# Neural-network predictions (not calculations)

We ran ML-r2SCAN and r2SCAN+rVV10 on In2TeSe in P-6m2 and found that its highest LO frequency of the IR-active modes is 203 1/cm.
We ran ML-r2SCAN on La6TeO12 in R-3 and found that its highest LO frequency of the IR-active modes is 641 1/cm.